4H-SiC covered by amorphous Dy$_{0.7}$La$_{0.3}$O$_{0.91}$N$_{0.39}$ / ML-r2SCAN with hybrid band edges (remark: a learned potential made the glass; this method failed a lab check; 4f levels left out) / conduction band offset (barrier for electrons): -0.34 eV
1L WSe$_{2}$ covered by amorphous Zn$_{0.6}$Ho$_{0.4}$O$_{1.2}$ / ML-r2SCAN with hybrid band edges (remark: a learned potential made the glass; this method failed a lab check; 4f levels left out) / conduction band offset (barrier for electrons): 0.99 eV